Surrogate-model predictions for materials that may not exist (not simulated directly)

Calculations on Y3Rh8Al (R3m) with ML-r2SCAN meta-GGA yield a figure of merit ρ<sub>0λ</sub> of 15.3 ×10⁻¹⁶ Ω m². With ML-r2SCAN meta-GGA, we obtain for Ga<sub>3</sub>Ru<sub>2</sub>Ni<sub>2</sub>Si<sub>4</sub> (Immm, no. 71) a figure of merit ρ<sub>0λ</sub> of 19.7 ×10⁻¹⁶ Ω m².